Within ML-r²SCAN, Bi2WO6(100) in P-1 (from the bulk band edges) is found to have an ionization potential of 6.77 eV.